Values estimated by a neural network (not first-principles results):

- amorphous SiO2/HfO2 gate stack with 50% Ac–50% P oxide dipole layer: ML-r2SCAN (remark: a learned potential made the glass; this method failed a lab check; the HfO2 is largely crystalline) threshold shift -0.501 V
- Cu2HgSiSe4 (010) [Pmn2_1]/WSe2 (0001) [P6_3/mmc] junction, lattice match 2: ML-r2SCAN+rVV10 with HSE06 band edges valence offset (film less substrate) -0.45 eV
- non-crystalline As33Ge7Se60: ML-r2SCAN+rVV10 (remark: a learned potential made the glass) formation energy -0.07 eV/atom
- Ca3Ti2O7 (100) [Cmc2_1] covered by HfTe3 (001) [P2_1/m]: ML-r2SCAN+rVV10 (remark: this method failed a lab check) work of separation 0.39 J/m²